Estimates from a network trained on simulations for possibly hypothetical materials (not calculations)

crystal & method & result \\
\hline
In0.5625Ga0.4375P/In0.0625Al0.125Ga0.8125As on GaAs(001) & ML-HSE06 with spin–orbit coupling & estimated band gap of In0.0625Al0.125Ga0.8125As 1.36 eV \\
Al0.1875Ga0.8125As0.875P0.125/Al0.875In0.125As on GaAs0.625P0.375(001) & ML-HSE06 with spin–orbit coupling & estimated band gap of In0.125Al0.875As 1.70 eV \\
Al0.375Ga0.625Sb/Al0.125Ga0.875Sb on GaAs(001) & ML-HSE06 with spin–orbit coupling & estimated band gap of Al0.125Ga0.875Sb 0.572 eV \\
AlP0.625As0.375/Sn0.0625Ge0.9375 on Al0.125Ga0.875P(001) & ML-HSE06 with spin–orbit coupling & estimated band gap of Ge0.9375Sn0.0625 0.390 eV \\